Estimated by a model fitted to DFT

monoclinic Ni<sub>3</sub>Sn<sub>4</sub> (100) on orthorhombic SrCO<sub>3</sub> (001) / ML-r²SCAN+rVV10 (remark: this method failed a lab check: work of separation) / work of separation W<sub>sep</sub> 1.02 J m⁻²
cubic CoSi (100) on rhombohedral Ti<sub>5</sub>Al<sub>2</sub>C<sub>3</sub> (0001) / ML-r²SCAN+rVV10 / work of separation W<sub>sep</sub> 4.52 J m⁻²
Fm-3m PbS(100) on F-43m ZrCoBi(100) / ML-r²SCAN+rVV10 / work of separation W<sub>sep</sub> 1.77 J m⁻²
R-3m CaUO4(01-12) on P63/mmc YCuO2(11-20) / ML-r²SCAN+rVV10 / work of separation W<sub>sep</sub> 1.17 J m⁻²